Please note that all values here are machine-learned estimates of the indicated method's results, not actual calculations or measurements. Some random noise has been added.

With exchange and correlation described by estimated r²SCAN+rVV10, the relaxed adhesion energy (work per area to split the interface, minimized over which surface keeps the impurity) for Pt(001) deposited over sulfur at 0.14 monolayer coverage on α-cristobalite-structured SiO₂(111) (remark: this method failed a lab check: a work of adhesion's change between two substrates) is 0.5 J m-2.
Evaluating the relaxed separation work for Sn(100) on AlF₃(01-12) with 11.4 magnesium atoms per square nanometre trapped beneath the film (remark: not checked against measurements) with estimated DFT-r2SCAN gives 0.64 J m-2.
Evaluating the relaxed work of separation for YAlO₃(100) coated with RuAl(110), with 11.8 sulfur atoms per square nanometre at the boundary (remark: not checked against measurements) with estimated DFT-r2SCAN gives 0.13 J m-2.
Entry for Ta(110) in contact with MgO(110) across an interface containing a sheet density of 1.3e15 sulfur atoms per cm² (remark: this method failed a lab check: a work of adhesion's change between two substrates): estimated r²SCAN+rVV10 relaxed work of separation (cost per unit area of detaching the film, with the impurity on the more favourable face) = 0.9 J m-2.
The estimated DFT-r2SCAN number for the relaxed separation work (lower of the values for leaving the impurity on the film or on the substrate) of the Al₃Sc(111)/α-cristobalite-structured SiO₂(001) interface after the addition of 1.0e15 carbon atoms per square centimetre (remark: not checked against measurements) is 2.1 J m-2.
Turning to an interface holding carbon at an areal density of 12.8 nm^-2 between TiN(001) and PtSi(111) (remark: not checked against measurements), the estimated DFT-r2SCAN relaxed separation energy per unit area amounts to 0.4 J m-2.
For the interfacial work of separation of Sn(100)/rock salt-structured TaN(001) with an amount of manganese equivalent to 1.20 ML between film and substrate (remark: not checked against measurements), estimated DFT-r2SCAN yields 3.7 J m-2.
Using estimated r²SCAN+rVV10, we find that the work of separation for the Co(0001)/Ti-terminated PbTiO₃(100) interface after the addition of zirconium impurities at 4.6e14 cm⁻² (remark: this method failed a lab check: a work of adhesion's change between two substrates) is 2.8 J m-2.
In this work, the work of separation for a film of Tl(0001) on TaC(001) with chlorine at a coverage of 0.89 ML at the interface (remark: not checked against measurements) at the estimated DFT-r2SCAN level is 0.3 J m-2.
As for the interface between Ni(111) and AlN(10-10) containing hydrogen at a dose of 5.7e14 cm^-2 (remark: not checked against measurements), the separation energy per unit area (after relaxation, impurity kept on the side that minimizes the energy) with estimated DFT-r2SCAN comes out at 1.6 J m-2.
